Predictions of a model fitted to DFT for materials that may not exist.

| formula | symmetry | method | electron effective mass [m_e] |
|---|---|---|---|
| La₂AuO₄ | P2₁/c | ML-r2SCAN | 2.5 |
| ordered W₀.₇₅Mo₀.₂₅TeSe | P6̄m2 | ML-r2SCAN+rVV10 | 0.5 |